Surrogate-model predictions

formula, theory, interfacial work of separation [J m⁻²]
Sb2Te2Se(0001) (R-3m)/ZrO2(101) (P42/nmc) junction, surrogate r²SCAN+rVV10, 0.34